Output of a DFT surrogate for real and hypothetical materials.

Crystal; Symmetry; Theory; Result
Co₃Ir₆Mo₅Ni₆; P4/mbm; ML-r2SCAN; plasma frequency 2.7 eV
C₆NPb₃Sn₆Th₄; I4̄m2; ML-r2SCAN; r2SCAN plasma frequency 3.4 eV